ML-r²SCAN+rVV10 gives triclinic Na22Ge4S9 [#1] a compression modulus of 24 GPa.